| Crystal | Symmetry | Functional | Rigidity modulus [GPa] |
|---|---|---|---|
| BaV3Al2 | P6/mmm | ML-r²SCAN+rVV10 | 40.2 |
| Sc2InGa | Pmma | ML-DFT-r2SCAN | 37.3 |
| Ca2InTiAs6 | P2_1/c | ML-r²SCAN+U | 32.3 |
| LiCuCdSnSe4 | I-4 | ML-DFT-r2SCAN | 17.7 |
| rhodium vanadate (RhVO4) | Pca2_1 | ML-DFT-r2SCAN | 89 |
| La3CdRh4O14 | C2 | ML-DFT-PBEsol | 62 |
| GeBi3Fe2(PO4)6 | C2 | ML-r²SCAN+U | 44.3 |
| MgTa3O6 | Immm | ML-DFT-r2SCAN | 100 |
| HgTa4S8 | P6_3/mmc | ML-DFT-r2SCAN | 23.0 |
| NaLiSn2N2 | Pmc2_1 | ML-r²SCAN+rVV10 | 32.9 |
| KBa2AlCu3 | Pmn2_1 | ML-DFT-r2SCAN | 8.1 |
| Rb2KInBr4 | P2/m | ML-r²SCAN+rVV10 | 7.1 |
| Ba7SbPN2 | Fmmm | ML-r²SCAN+rVV10 | 13.9 |
| BaGeHf3O9 | P-6c2 | ML-r²SCAN+rVV10 | 60 |
| Cu6TaVS8 | P-4m2 | ML-DFT-r2SCAN | 26.9 |
| Al4Cu6AgPd2 | C2/m | ML-DFT-r2SCAN | 49.0 |